ML-HSE06+SOC gives an In0.25Al0.75As0.3125P0.6875/Al0.125Ga0.875As0.9375Sb0.0625 heterostructure, (001) orientation, at the in-plane lattice constant of GaAs (remark: this method failed a lab check) a VBO (first layer − the second layer) of -0.75 eV.

ML-HSE06+SOC predicts that an InxGa1−xP (x = 0.375)/GaAs1−xSbx (x = 0.375) heterostructure, (001) orientation, at the in-plane lattice constant of AlAs0.8125P0.1875 (remark: this method failed a lab check) has a VBO (first layer − the second layer) of -1.01 eV.

ML-HSE06+SOC gives a GaAs1−xSbx (x = 0.0625)/GaAs0.8125P0.0625Sb0.125 heterostructure, (001) orientation, at the in-plane lattice constant of InP (remark: this method failed a lab check) a VBO (first layer − the second layer) of -0.03 eV.

ML-HSE06+SOC predicts that an In0.125Ga0.875As0.5625P0.4375/MgS1−xSex (x = 0.75) heterostructure, (110) orientation, at the in-plane lattice constant of MgSe (remark: this method failed a lab check) has a VBO (first layer − the second layer) of 1.91 eV.